These calculated values have been blurred a little, so none is exact

Within approximate HSE06, a nearest-neighbor Si_Hf–Si_Hf pair in hafnium silicate [I4_1/amd] is found to have a binding energy (energy cost of separating the pair) for Si_Hf^{•} + Si_Hf^{•} ⇌ (Si_Hf–Si_Hf)^{••} of 1.51 eV.

A vacancy of Hf next to a vacancy of O in monoclinic HfO2 [P21/c] was studied in approximate HSE06 (remark: the host may rearrange around v_Hf–v_O(+2); a lower state of v_Hf–v_O(+2) may be missing; the host may rearrange around v_Hf–v_O(+1)), where its transition level ε(+2/+1) measured from the VBM equals 0.76 eV.

Y on Sn's site next to a vacancy of Sn in alpha-SnO [P4/nmm] was studied in approximate HSE06, where its binding energy (energy cost of separating the pair) for Fermi level at the valence band maximum equals 0.78 eV.

Within approximate HSE06, a nearest-neighbor C_As–C_As pair in aluminum arsenide is found to have a binding energy (energy cost of separating the pair) for Fermi level in the middle of the gap of -0.47 eV.

Sn migration by the interstitial mechanism in SiO2 [P3221] (α-quartz, charge 0) was studied in approximate r²SCAN (remark: r2SCAN's barrier changed by +0.57 eV from the smaller supercell to the larger, so it may not be converged in the cell's size; The lowest form's or the saddle's largest moves, in the smaller cell and then in HSE06, add up to over 0.8 Å, so HSE06's value is less sure), where its migration barrier height along [0 0 1] equals 0.69 eV.

Within approximate HSE06, a nearest-neighbor O_N–Al_Ga pair in gallium nitride is found to have a binding energy (energy cost of separating the pair) for Fermi level at the conduction band minimum of 0 eV.

Within approximate HSE06, a nearest-neighbor Sc_Zr–Al_Zr pair in monoclinic zirconia [P2_1/c] is found to have a binding energy (energy cost of separating the pair) for Al_Zr′ + Sc_Zr′ ⇌ (Al_Zr–Sc_Zr)′′ of -0.15 eV.

Within approximate HSE06, a nearest-neighbor Ga_Si–F_C pair in 4H-silicon carbide [P6_3mc] is found to have a binding energy (energy cost of separating the pair) for Fermi level at the valence band maximum of 1.64 eV.

Within approximate HSE06, Mg migration by the interstitial mechanism in ZnTe [F-43m] (zinc-blende, charge +2) is found to have a migration barrier in all three dimensions of 0.83 eV.

Within approximate HSE06, a nearest-neighbor Fe_Ga–Cl_O pair in monoclinic gallium oxide is found to have a binding energy (energy cost of separating the pair) for neutral defects of 0.61 eV.

A nearest-neighbor Y_Hf–W_Hf pair in ordered Hf0.5Zr0.5O2 [Pc] (an ordered alloy) was studied in approximate HSE06 (remark: some electrons of W_Hf–Y_Hf(-4) may be the host's own; some electrons of W_Hf–Y_Hf(-5) may be the host's own; W_Hf–Y_Hf(-5) may not be converged), where its transition level ε(-4/-5) measured from the VBM equals 5.4 eV.

Within approximate HSE06, Hf on In's site next to W on In's site in bixbyite In2O3 [Ia-3] is found to have a binding energy (energy cost of separating the pair) for Fermi level at the conduction band minimum of -0.21 eV.

Within approximate r²SCAN, migration of the antimony interstitial in fluorite-type calcium fluoride (1- charge state) (remark: The lowest form's or the saddle's largest moves, in the smaller cell and then in HSE06, add up to over 0.8 Å, so HSE06's value is less sure) is found to have a migration barrier in all three dimensions of 0.63 eV.

A nearest-neighbor H_i–Ca_Al pair in alpha-alumina was studied in approximate HSE06, where its transition level ε(+2/+1) measured from the VBM equals 0.53 eV.

A nearest-neighbor V_Si–Au_Si pair in silicon was studied in approximate HSE06, where its binding energy (energy cost of separating the pair) for Au_Si′ + V_Si^{×} ⇌ (Au_Si–V_Si)′ equals 3.99 eV.

C on P's site next to a vacancy of P in zinc-blende InP [F-43m] was studied in approximate HSE06, where its binding energy (energy cost of separating the pair) for neutral defects equals 2.48 eV.